# Output of a DFT surrogate for real and hypothetical materials

We ran ML-r2SCAN+rVV10 shifted to the HSE06 gap on BrORb$_3$ (P6$_3$/mmc, no. 194) and found that its long-wavelength refractive index is 1.68.

When AmClF (P4/nmm, no. 129) is calculated with ML-r2SCAN+rVV10 shifted to the HSE06 gap, the long-wavelength refractive index is 1.99.

We ran ML-r2SCAN shifted to the HSE06 gap on AsBeCs (P$\bar{6}$m2, no. 187) and found that its long-wavelength refractive index is 2.56.

We ran ML-r2SCAN+U shifted to the HSE06 gap on MoNaO$_8$S$_2$ (P$\bar{3}$, no. 147) and found that its long-wavelength refractive index is 1.70.

We ran ML-r2SCAN shifted to the HSE06 gap on HgS$_4$Zn$_3$ (I$\bar{4}$2m, no. 121) and found that its long-wavelength refractive index is 2.41.

We ran ML-r2SCAN+rVV10 shifted to the HSE06 gap on Cl$_3$KTl$_2$ (Immm, no. 71) and found that its long-wavelength refractive index is 1.92.

When Li$_5$O$_4$Rh (P4$_2$/nmc, no. 137) is calculated with ML-r2SCAN shifted to the HSE06 gap, the long-wavelength refractive index is 2.02.

When F$_6$Rb$_5$Tl (C2/m, no. 12) is calculated with ML-r2SCAN+rVV10 shifted to the HSE06 gap, the long-wavelength refractive index is 1.539.

When Cs2Nb3O5Br7 (C2/c) is calculated with ML-r2SCAN+rVV10 shifted to the HSE06 gap, the long-wavelength refractive index is 2.06.

We ran ML-r2SCAN shifted to the HSE06 gap on CrH$_3$La$_6$O$_6$P$_2$ (P$\bar{6}$, no. 174) and found that its long-wavelength refractive index is 2.49.

When Gd$_2$O$_6$S (Ccce, no. 68) is calculated with ML-r2SCAN shifted to the HSE06 gap, the long-wavelength refractive index is 1.84.

When Ag$_2$AlFeO$_4$ (P$\bar{3}$m1, no. 164) is calculated with ML-r2SCAN+U shifted to the HSE06 gap, the long-wavelength refractive index is 2.36.